## triclinic ZnInRhO4 (P-1)
ML-r2SCAN results
CBM effective mass: 0.36 m₀